Estimates, from a fitted model

Table. ML-estimated average volume per atom [Å³/atom].
Fe₂TiS₅ is 17.62
Mn₂Nd₆S₁₁ is 22.1
K₃Al₆F₁₉ is 12.38
KCa₁₀P₂₁ is 22.2
KSc₆S₄Cl₆O₈ is 20.1
VInPt is 18.06
Rb₃LuCl₆ is 33.9
Ba₂Br₂CdF₁₄Ni is 15.80
CaPtBi is 23.9
RbNd₂AgTe₄ is 34.0
C8H4F4I2Te is 15.97
BGa₈Nd₂ is 18.59
Li₃Re₂Cl₁₀O is 22.3
CeAl₂C₂ is 13.92
AlCu₀.₉₇Ga₀.₀₃Se₂ is 21.6
Ba₀.₀₂Sr₀.₉₈Be₂N₂ is 12.03
Li₄HfGe₂ is 17.01
KTbH₂SN₂O₉ is 12.62
CaMgBrO₄F is 13.80
V₂BiIO₉ is 13.77
Ba₂Ta₂O₇ is 14.54
KCdAs is 27.7
La₄CoSn₃Te₂S₈ is 24.8
KLiZrSi₃H₄O₁₁ is 11.83